A fitted model's guesses for real and hypothetical materials:

Crystal & Symmetry & Theory & Resistivity at 300 K [μΩ cm] \\
\hline
Hf3Ir2Pd5Ag10 & P4/mmm & ML-r2SCAN meta-GGA & 16.6 \\
MgTi3 & Pm-3m & ML-r2SCAN meta-GGA & 82 \\
Li4Co3Mn5 & P63/mmc & ML-r2SCAN meta-GGA & 66 \\
W4BeSiB6 & Pmm2 & ML-r2SCAN meta-GGA & 17.6 \\
MoCo2Ir & Cmcm & ML-r2SCAN meta-GGA & 30.2 \\
BeCoAl4 & P2/m & ML-r2SCAN meta-GGA & 16.6 \\
Pr2Ga3Fe3Ni4 & P-1 & ML-r2SCAN meta-GGA & 61 \\
Hf4B5 & I4/m & ML-DFT (PBEsol) & 18.7 \\
Sr5Nb3Al6B4Pd & I4/mmm & ML-r2SCAN meta-GGA & 54 \\
HfMg12MnNi5Rh5 & Amm2 & ML-r2SCAN meta-GGA & 22.1 \\
Pb5P4 & P21/c & ML-DFT (PBEsol) & 78 \\
Sr5Rh14B10 & Fmmm & ML-DFT (PBEsol) & 23.4 \\